# Values estimated by a neural network for possibly hypothetical materials

Q: What does ML-r2SCAN give for Pt₅Fe in C2/m, #12 (remark: without LO-TO splitting)?
A: The highest optical phonon frequency at Γ is 218 cm⁻¹.

Q: What does ML-r2SCAN give for Hf3MgInAs4Pd6 in P-6m2 (remark: without LO-TO splitting)?
A: The highest optical phonon frequency at Γ is 259 cm⁻¹.

Q: What does ML-r2SCAN give for Sr5Ti4O13 in P-1 (remark: without LO-TO splitting)?
A: The highest optical phonon frequency at Γ is 823 cm⁻¹.

Task: estimate the ML-r2SCANh result for Al₂TaLi₄B₃O₁₂ in P2₁, #4 (remark: without LO-TO splitting).
Answer: highest optical phonon frequency at Γ 1359 cm⁻¹

Q: What does ML-r2SCAN give for Cs₃B₁₂H₁₂I in R3̄m, #166 (remark: without LO-TO splitting)?
A: The highest optical phonon frequency at Γ is 2626 cm⁻¹.

Q: What does ML-PBEsol+U give for OsAlO₄ in P2₁/c, #14 (remark: without LO-TO splitting)?
A: The highest optical phonon frequency at Γ is 815 cm⁻¹.

Task: estimate the ML-r2SCAN result for GaGd₃O₆ in Cmc2₁, #36 (remark: without LO-TO splitting).
Answer: highest optical phonon frequency at Γ 655 cm⁻¹

Q: What does ML-r2SCAN+U+rVV10 give for MoKH₂Cl₈ in P1̄, #2 (remark: without LO-TO splitting)?
A: The highest optical phonon frequency at Γ is 1606 cm⁻¹.

Task: estimate the ML-r2SCAN result for MnCaSr₂S₅ in Cmc2₁, #36 (remark: without LO-TO splitting).
Answer: highest optical phonon frequency at Γ 391 cm⁻¹

Q: What does ML-r2SCAN+U give for CoNaCs₂F₆ in Immm, #71 (remark: without LO-TO splitting)?
A: The highest optical phonon frequency at Γ is 503 cm⁻¹.

Q: What does ML-r2SCAN give for CdCu₂GeSe₃Po in Cm, #8 (remark: without LO-TO splitting)?
A: The highest optical phonon frequency at Γ is 252 cm⁻¹.

Q: What does ML-r2SCAN give for TcNi3HgPo in Fm-3m (remark: without LO-TO splitting)?
A: The highest optical phonon frequency at Γ is 263 cm⁻¹.